Estimated by a model fitted to DFT

Compound	Theory	Interfacial work of separation [J m-2]
Ga(111) [Cmce] grown on Ti2N(210) [P4_2/mnm]	estimated r2SCAN+rVV10	2.99
PbS(111) [Fm-3m] grown on ZrS2(0001) [P-3m1]	estimated r2SCAN+rVV10	0.28
Ho(10-11) [P6_3/mmc] grown on Nb(100) [Im-3m]	estimated r2SCAN+rVV10	3.19
InAs(110) [F-43m] grown on BaBiO3(111) [C2/m]	estimated r2SCAN+rVV10	1.39